Calculated results with some random noise added

approximate HSE06 gives C on Al's site next to Zn on Al's site in α-Al2O3 a binding energy, neutral complex from neutral partners of 4.3 eV. approximate r2SCAN predicts that Mn on the Ni site paired with a Ni vacancy in orthorhombic NiSi has an activation energy for migration (in all three dimensions) of 2.72 eV. approximate HSE06 predicts that interstitial H in c-BAs has a thermodynamic charge transition level (0/-1) from the valence band of 0.9 eV. approximate HSE06 predicts that the O-on-C substitution next to the Ga-on-Si substitution in 4H-SiC has a charge-conserving binding energy for Ga_Si(-1) + O_C(+2) → Ga_Si–O_C(+1) of 1.82 eV. approximate HSE06 gives B on Al's site in wurtzite AlN (P63mc) a ε(+1/0) above the valence band maximum of 0.67 eV. approximate HSE06 predicts that N at a site normally held by P with N substituting for P as its nearest neighbour in zinc-blende GaP has an association energy for N_P(0) + N_P(0) + e⁻ → N_P–N_P(-1) of -0.44 eV. approximate HSE06 predicts that a nearest-neighbor pair of a S_O substitution and carbon substituting for oxygen in low quartz (SiO2) has a complex binding energy, C_O(+1) + S_O(0) → C_O–S_O(+1) of 2.63 eV. approximate HSE06 predicts that the Li_Zn-N_O pair in zincite (ZnO) (remark: Li_Zn probably holds its hole too weakly here) has a binding energy at E_F = the conduction band's bottom of -0.55 eV. approximate HSE06 predicts that the Ge-on-Ga substitution immediately neighbouring the C-on-O substitution in β-Ga2O3 (C2/m) has a binding energy (attraction positive) for C_O(-2) + Ge_Ga(+1) → C_O–Ge_Ga(-1) of 1.83 eV. approximate HSE06 gives the As_Ga-S_As pair in zinc-blende GaAs (remark: at or just beyond a band edge in HSE06) a +1/-1 thermodynamic level (from VBM) of 1.53 eV. approximate HSE06 gives an Y_Hf substitution next to an extra, interstitial fluorine atom in m-HfO2 (remark: Y_Hf–F_i(0) can rearrange into a lower defect; the host may rearrange around Y_Hf–F_i(0); the host may rearrange around Y_Hf–F_i(-1); Y_Hf–F_i can rearrange into a lower defect) a 0/-1 level, VBM-referenced of 0.78 eV. approximate r2SCAN gives copper migration by the interstitial mechanism in TiO2 (I41/amd) (anatase, charge +1) a long-range migration barrier (in all three dimensions) of 0.02 eV. approximate HSE06 predicts that the first-neighbour pair formed by one H atom in an interstitial position and a single La atom replacing Sr in tetragonal SrTiO3 (I4/mcm) (remark: sensitive to the host's soft mode; the perfect host can distort, which the reference lacks) has a binding energy (positive if they attract) (La_Sr(+1) + H_i(+1) → La_Sr–H_i(+2)) of 0.18 eV. approximate HSE06 gives the V_O defect directly beside the Al_Ge substitutional defect in α-quartz GeO2 (P3121) a stabilization energy of the pair in Al_Ge(-1) + v_O(+2) → Al_Ge–v_O(+1) of 1.63 eV. approximate HSE06 gives the N_O-W_Hf complex in HfZrO4 (Pc) (an ordered alloy) (remark: a level of N_O–W_Hf may be missing) a transition level above valence band (0/-1) of 4.04 eV. approximate HSE06 gives a nearest-neighbor pair of a vacancy on the C site and substitutional O on the C sublattice in diamond (C) a neutral-state association energy of 5.78 eV. approximate HSE06 predicts that In on Cd's site next to a vacancy of Te in cubic CdTe has a binding energy of the complex formed via In_Cd(+1) + v_Te(0) + 2 e⁻ → In_Cd–v_Te(-1) of 1.11 eV. approximate HSE06 gives a Ta atom occupying a Zr site beside Ge substituting for Zr in monoclinic ZrO2 (P21/c) a transition level below conduction band (+1/-1) of 1.73 eV. approximate r2SCAN predicts that the +2 state of the Zn interstitial in hafnon, HfSiO4 has a migration barrier (along [0 0 1]) of 0.36 eV. approximate HSE06 gives a C atom occupying a Si site paired with a Ge_Si substitution in β-Si3N4 a thermodynamic charge transition level (-1/-2) from the valence band of 4.21 eV. approximate HSE06 gives Fe on the Ga site paired with Li in place of one Ga atom in hexagonal GaN a pair binding energy for a Fermi level at the conduction band's bottom of -0.52 eV. approximate HSE06 gives Se substituting for Si and the Ni interstitial side by side in diamond cubic Si a ε(+2/+1) above the valence band maximum of 0.41 eV. approximate r2SCAN predicts that Co on interstitial sites [+2] in rutile SnO2 (unpaired electrons: 3) has a migration enthalpy (along [0 0 1]) of 0.5 eV. approximate r2SCAN gives N atom at an interstitial site in Al (Fm-3m) (fcc) a hopping barrier for long-range diffusion (in all three dimensions) of 0.71 eV. approximate HSE06 predicts that the Ga_In-Ti_In pair in bixbyite In2O3 (Ia-3) has a reaction energy gain for Ga_In(+1) + Ti_In(+1) → Ga_In–Ti_In(+2) of 0.32 eV. approximate HSE06 predicts that the nearest-neighbour configuration of a single O interstitial and the Al_Y substitutional defect in cubic Y2O3 (Ia-3) has a +2/0 charge-state transition energy above the VBM of 0.83 eV. approximate HSE06 predicts that substitutional Ga on the Sn site adjacent to a vacancy on the O sublattice in alpha-SnO has a binding energy (positive if they attract) (between neutral defects) of 0.05 eV. approximate r2SCAN gives Cu on the Co site paired with a Co vacancy in Co (hcp) a diffusion barrier (in all three dimensions) of 0.97 eV. approximate HSE06 predicts that the N-on-O substitution as a nearest neighbour of Hf on the Al sublattice in rhombohedral LaAlO3 (R-3c) (remark: Hf_Al–N_O(+4) has rearranged away from the named sites; Hf_Al–N_O(+4) may not be converged) has an energy of the +4/+2 transition below the conduction band bottom of 4.32 eV. approximate HSE06 gives a complex of the Se monovacancy and a single Se vacancy at nearest-neighbour separation in cubic ZnSe a ε(+4/+2) measured down from the conduction band edge of 2.33 eV. approximate r2SCAN gives Nb migration by the vacancy mechanism in W (Im-3m) (bcc, on W's site, paired with a vacancy of W) a diffusion barrier (in all three dimensions) of 1.68 eV. approximate r2SCAN gives platinum migration by the interstitial mechanism in InGaZnO4 (P2/m) (ordered crystalline, charge +2) a kinetic barrier to long-range diffusion (along [0 1 0]) of 1.82 eV.